Calculated results with some random noise added

approximate HSE06 predicts that the La_Al-V_O pair in α-Al2O3 (R-3c) has a E_B (neutral) of 1.25 eV.

approximate HSE06 gives the 1NN complex of one Sn atom in place of a host Ga atom with an interstitial N atom in wurtzite GaN (P63mc) a fixed-charge binding energy (q = 0) of 0.46 eV.

approximate HSE06 predicts that In on Si's site next to Sn on Si's site in silicon has a binding energy in the neutral charge state of 0.07 eV.

approximate HSE06 predicts that substitutional N on the O site and the La-on-Hf substitution on neighbouring sites in o-HfO2 (Pca21) has an association energy for La_Hf(-1) + N_O(+2) → La_Hf–N_O(+1) of 1.03 eV.

approximate HSE06 predicts that Nb occupying one Ti site in the first coordination shell of Mg on the Ti sublattice in anatase TiO2 (I41/amd) has a binding energy (positive if they attract) (Fermi level at mid-gap) of -0.22 eV.

approximate HSE06 predicts that C on Si's site next to interstitial Cu in low quartz (SiO2) (remark: C_Si–Cu_i can rearrange into a lower defect) has an energy lowering upon pairing, C_Si(0) + Cu_i(+2) → C_Si–Cu_i(+2) of 0.95 eV.

approximate HSE06 gives a complex of Ga at a site normally held by In and the Ga-on-In substitution at nearest-neighbour separation in cubic In2O3 a binding energy in the neutral charge state of -0.31 eV.

approximate HSE06 gives substitutional Ti on the Al sublattice beside C on the N site in wurtzite AlN a binding energy of the neutral pair of 3.14 eV.